These calculated values have been blurred a little, so none is exact.

The approximate HSE06 + spin-orbit coupling functional places the electron barrier from the first layer into the second for the junction between AlP and AlAs₁₋ₓPₓ (x = 0.4375) on a (001) AlP substrate at about -0.1 eV.
Evaluating the electron barrier from the first layer into the second for the junction between HgₓMg₁₋ₓS (x = 0.3125) and InₓAl₁₋ₓP (x = 0.625) on a (110) Hg₀.₃₁₂₅Mg₀.₆₈₇₅S substrate (remark: this method failed a lab check: barrier for electrons) with approximate HSE06 + spin-orbit coupling gives 0.61 eV.
Applied to the junction between CdTe and HgₓCd₁₋ₓTe (x = 0.25) on a (001) CdTe substrate, approximate HSE06 + spin-orbit coupling gives the electron barrier from the first layer into the second as -0.18 eV.
The approximate HSE06 + spin-orbit coupling result for the electron barrier from the first layer into the second of the junction between In₀.₇₅Ga₀.₂₅As₀.₁₈₇₅P₀.₈₁₂₅ and InₓAl₁₋ₓAs (x = 0.1875) on a (001) In₀.₁₈₇₅Al₀.₈₁₂₅As substrate is 0.57 eV.
